Estimated by a model fitted to DFT

ML-HSE06 predicts that Sc replacing a Si atom paired with an extra, interstitial Li atom in diamond cubic Si in Fd-3m has a binding energy for Sc_Si(-1) + Li_i(+1) → Sc_Si–Li_i(0) of 0.72 eV.

ML-predicted r2SCAN gives N_i with charge -1 in HfO2 in P21/c (monoclinic) a rate-limiting migration barrier of 1.97 eV.

ML-estimated HSE06 predicts that the nearest-neighbour pair of a single Se atom replacing O and Lu on the Al sublattice in α-Al2O3 has a charge-conserving binding energy for Lu_Al(0) + Se_O(0) → Lu_Al–Se_O(0) of 0.1 eV.

estimated HSE06 gives the C_Si substitutional defect immediately neighbouring Sc occupying one C site in 4H-SiC (remark: shallow levels aren't counted) an energy of the +2/+1 transition above the valence band top of 0.6 eV.

ML-estimated HSE06 gives a complex of Be in place of one Ge atom and substitutional Si on the Ge sublattice in rutile GeO2 a binding energy (positive if they attract) (Be_Ge(-2) + Si_Ge(0) → Be_Ge–Si_Ge(-2)) of 0.09 eV.

surrogate HSE06 predicts that a complex of a hafnium atom occupying an indium site and rhenium replacing a gallium atom in crystalline InGaZnO4, with Ga and Zn ordered in rows has a reaction energy gain for Hf_In(+1) + Re_Ga(0) → Hf_In–Re_Ga(+1) of 0.15 eV.

estimated HSE06 predicts that Ti at an interstitial site adjacent to the B_Ti substitutional defect in tetragonal SrTiO3 in I4/mcm (remark: shallow levels aren't counted) has a ε(+3/+2) − E_V of 2.9 eV.

ML-HSE06 predicts that a single Ga interstitial immediately neighbouring an extra Be atom between lattice sites in wurtzite GaN (remark: shallow levels aren't counted) has a ε(+5/+3) above the valence band maximum of 1.27 eV.

ML-estimated HSE06 predicts that Ta on Ga's site next to Ta on Ga's site in ZB GaAs has a binding energy of the +3 complex of -0.46 eV.

estimated HSE06 gives the Sr_Zr-V_Hf complex in HfZrO4 in Pc (an ordered alloy) a reaction energy gain for Sr_Zr(0) + v_Hf(0) → Sr_Zr–v_Hf(0) of 1.84 eV.

estimated HSE06 predicts that Nb on Zr's site next to Ta on Zr's site in baddeleyite (ZrO2) has a binding energy (positive if they attract) (Nb_Zr(-1) + Ta_Zr(+1) → Nb_Zr–Ta_Zr(0)) of 0.26 eV.

ML-predicted HSE06 gives a vacancy of Si next to interstitial C in SiGe, ordered as zinc blende (the real alloy is random) (remark: shallow levels aren't counted) a position of the 0/-1 level above the VBM of 0.57 eV.

ML-predicted HSE06 predicts that the Ca_B-F_As pair in zinc-blende BAs (remark: shallow levels aren't counted) has a transition level for 0/-1 relative to the VBM of 1.21 eV.

ML-estimated HSE06 predicts that Cu at an interstitial site as a nearest neighbour of an interstitial K atom in quartz (SiO2) in P3221 has a charge-neutral pair binding energy of 4.17 eV.

surrogate HSE06 gives an interstitial C atom next to substitutional Ga on the Mg site in rock-salt MgO an energy gain upon Ga_Mg(-1) + C_i(-2) → Ga_Mg–C_i(-3) of 0.72 eV.

ML-HSE06 gives a missing phosphorus atom beside chlorine at a phosphorus site in zinc-blende InP in F-43m (remark: shallow levels aren't counted) an energy of the +1/0 transition above the valence band top of 1.28 eV.

ML-predicted HSE06 gives a nearest-neighbor pair of substitutional Re on the Si sublattice and Al substituting for Si in zircon-type HfSiO4 (remark: shallow levels aren't counted) a transition level above valence band (-2/-3) of 6.72 eV.

estimated HSE06 gives a complex of Mo replacing an Al atom and N substituting for O in rhombohedral LaAlO3 a charge-conserving binding energy for Mo_Al(+3) + N_O(-1) → Mo_Al–N_O(+2) of 1.51 eV.

ML-predicted HSE06 gives Te occupying one C site directly beside As occupying one C site in diamond (remark: shallow levels aren't counted) a transition level above valence band (0/-1) of 4.6 eV.

ML-r2SCAN predicts that Sb_int with charge 0 in zircon, ZrSiO4 has a migration barrier of 0.42 eV.

surrogate HSE06 gives migration of interstitial bismuth in SnO2 in P42/mnm (rutile, charge +3) a migration enthalpy of 1.38 eV.

ML-predicted r2SCAN predicts that Cu on the Ge site paired with a Ge vacancy in charge state +1 in Ge (diamond-cubic) has a migration barrier of 0.74 eV.

ML-HSE06 gives Ga at a La site beside As in place of one La atom in A-La2O3 (remark: shallow levels aren't counted) a location of ε(0/-2) above the valence band edge of 3.79 eV.

ML-predicted HSE06 predicts that substitutional Sr on the Zn site and a single Na atom replacing Zn side by side in wurtzite ZnO in P63mc (remark: shallow levels aren't counted) has a 0/-1 level, VBM-referenced of 0.2 eV.

ML-predicted HSE06 predicts that a nearest-neighbor pair of a K interstitial and B on the Mo site in 2H-MoS2 in P63/mmc (remark: shallow levels aren't counted) has a -1/-2 thermodynamic level (from VBM) of 0.77 eV.

surrogate HSE06 predicts that the 1NN complex of P on the Ga sublattice with an extra Na atom between lattice sites in zinc-blende GaSb has a defect-pair binding energy for P_Ga(+2) + Na_i(+1) → P_Ga–Na_i(+3) of -0.5 eV.

ML-predicted HSE06 predicts that the Zn_Ga substitutional defect immediately neighbouring Sr at a site normally held by Ga in β-Ga2O3 (remark: shallow levels aren't counted) has a transition level above valence band (+1/0) of 0.67 eV.

ML-HSE06 predicts that substitutional barium on the aluminum sublattice next to lithium replacing an aluminum atom in wurtzite AlN has a pair binding energy at total charge -2 of 0.59 eV.

surrogate HSE06 gives a vacancy on the Ga site beside Na at an In site in In0.5Ga0.5As, with In and Ga in alternate (001) planes (the real alloy is mostly random) a binding energy of the complex formed via Na_In(0) + v_Ga(-1) → Na_In–v_Ga(-1) of 0.98 eV.

estimated HSE06 gives a nearest-neighbor pair of interstitial carbon and arsenic on the oxygen site in sinoite (Si2N2O) (remark: shallow levels aren't counted) a transition level above valence band (+2/+1) of 0.6 eV.

ML-estimated HSE06 gives the +1 state of interstitially diffusing W in SnO in P4/nmm (tetragonal) a migration barrier of 1.18 eV.

surrogate HSE06 gives a nearest-neighbor pair of an extra, interstitial sodium atom and bromine replacing an oxygen atom in Cu2O in Pn-3m a complex binding energy for total charge 0 of 0.64 eV.